Estimates for ideal, clean interfaces

With ML-predicted r²SCAN+rVV10, we obtain for rock-salt HoN(100) with a tetragonal ZrAl3(001) overlayer (remark: this method failed a lab check: work of separation) an interfacial work of separation of 1.7 J/m².
Calculations on Ta-terminated Ta2N(10−11) with a La(001) overlayer with ML-predicted r²SCAN+rVV10 (remark: this method has passed no lab check, and failed one on pairs that react) yield an interfacial work of separation of 3.2 J/m².
Calculations on hexagonal Nb5N6(10-12) with an orthorhombic W2C(010) overlayer with ML-predicted r²SCAN+rVV10 yield an interfacial work of separation of 3.5 J/m².
Calculations on I4/mmm In(101) on F-43m TiCoSb(110) with ML-predicted r²SCAN+rVV10 (remark: this method failed a lab check: work of separation) yield an interfacial work of separation of 1.8 J/m².
With ML-predicted r²SCAN+rVV10, we obtain for tetragonal TaP(103) with an orthorhombic NiSi(011) overlayer an interfacial work of separation of 2.3 J/m².
Calculations on monoclinic HfO2(10-1) with an AlB2-type ThNi2(0001) overlayer with ML-predicted r²SCAN+rVV10 (remark: this method failed a lab check: work of separation) yield an interfacial work of separation of 1.9 J/m².
Calculations on Im-3m Mo(100) on Cmcm CaAg(010) with ML-predicted r²SCAN+rVV10 yield an interfacial work of separation of 2.1 J/m².
Calculations on tetragonal CuAlSe2(101) with a cubic GeTe(110) overlayer with ML-predicted r²SCAN+rVV10 yield an interfacial work of separation of 0.6 J/m².
With ML-predicted r²SCAN+rVV10, we obtain for cubic RbCl(100) with a chalcopyrite CuBS2(101) overlayer an interfacial work of separation of 0.5 J/m².
Calculations on cubic CoSi2(110) with an orthorhombic Zr2Se(100) overlayer with ML-predicted r²SCAN+rVV10 yield an interfacial work of separation of 2.2 J/m².
Calculations on Ce(001) on MoB2(10−14) (rhombohedral MoB2 structure) with ML-predicted r²SCAN+rVV10 (remark: this method has passed no lab check, and failed one on pairs that react) yield an interfacial work of separation of 3.4 J/m².
Calculations on hexagonal SrPd5(10-10) with a body-centered tetragonal In(001) overlayer with ML-predicted r²SCAN+rVV10 yield an interfacial work of separation of 3.4 J/m².
With ML-predicted r²SCAN+rVV10, we obtain for C15 ScNi2(111) with a hexagonal Nb4AlC3(0001) overlayer an interfacial work of separation of 4.5 J/m².
Calculations on trigonal BaZnO2(01-12) with a tetragonal InGaAs2(100) [zincblende (110)] overlayer with ML-predicted r²SCAN+rVV10 yield an interfacial work of separation of 1.1 J/m².
With ML-predicted r²SCAN+rVV10, we obtain for P6/mmm NbAu2(10-10) on Imma BaAg2(011) an interfacial work of separation of 2.2 J/m².
Calculations on rhombohedral RbNdSe2(10-14) with a tetragonal HgCdTe2(112) [zincblende (110)] overlayer with ML-predicted r²SCAN+rVV10 yield an interfacial work of separation of 0.4 J/m².
Calculations on P4/mcc NbTe4(111) on P-3m1 CaMg2Sb2(0001) with ML-predicted r²SCAN+rVV10 (remark: this method failed a lab check: work of separation) yield an interfacial work of separation of 0.7 J/m².
Calculations on Li2SiO3(100) with a Cu(001) overlayer with ML-predicted r²SCAN+rVV10 (remark: this method failed a lab check: a work of adhesion's change between two substrates) yield an interfacial work of separation of 0.5 J/m².
With ML-predicted r²SCAN+rVV10, we obtain for tetragonal InGaSb2(001) [zincblende (100)] with a tetragonal BaO2(001) overlayer an interfacial work of separation of 0.5 J/m².
With ML-predicted r²SCAN+rVV10, we obtain for P63/mmc Ru(0001) on P213 PtAl(111) an interfacial work of separation of 3.8 J/m².
With ML-predicted r²SCAN+rVV10, we obtain for C15 NdMg2(111) with a body-centered tetragonal In(101) overlayer an interfacial work of separation of 1.9 J/m².
Calculations on Pm-3m Ni3Si(110) on Cmcm NiB(110) with ML-predicted r²SCAN+rVV10 yield an interfacial work of separation of 5 J/m².
With ML-predicted r²SCAN+rVV10, we obtain for orthorhombic BaPdS2(010) with an orthorhombic Pt2Ge3(001) overlayer (remark: this method failed a lab check: work of separation) an interfacial work of separation of 1.2 J/m².
Calculations on cubic AlP(100) with a cubic TlBr(100) overlayer with ML-predicted r²SCAN+rVV10 yield an interfacial work of separation of 0.7 J/m².
Calculations on trigonal SiTe2(0001) with a CsCl-type LiTl(100) overlayer with ML-predicted r²SCAN+rVV10 yield an interfacial work of separation of 1.5 J/m².
Calculations on Y2Si2O7(110) with a Zr(0001) overlayer with ML-predicted r²SCAN+rVV10 (remark: this method failed a lab check: a work of adhesion's change between two substrates) yield an interfacial work of separation of 1.7 J/m².
Calculations on cubic Sc3InN(100) with a hexagonal MnBi(10-10) overlayer with ML-predicted r²SCAN+rVV10 yield an interfacial work of separation of 1.5 J/m².
Calculations on orthorhombic ThS2(001) with a tetragonal FeNi(001) overlayer with ML-predicted r²SCAN+rVV10 (remark: this method failed a lab check: work of separation) yield an interfacial work of separation of 2 J/m².
Calculations on rock-salt LiF(100) with a cubic Li3Sb(100) overlayer with ML-predicted r²SCAN+rVV10 yield an interfacial work of separation of 0.5 J/m².
Calculations on orthorhombic NbB(001) with an orthorhombic TiSi(001) overlayer with ML-predicted r²SCAN+rVV10 yield an interfacial work of separation of 3.6 J/m².
Calculations on TiSi(110) with a Li(110) overlayer with ML-predicted r²SCAN+rVV10 (remark: this method has passed no lab check, and failed one on pairs that react) yield an interfacial work of separation of 1.8 J/m².
With ML-predicted r²SCAN+rVV10, we obtain for Fm-3m Co2FeGa(100) on P213 RhSi(100) an interfacial work of separation of 3.6 J/m².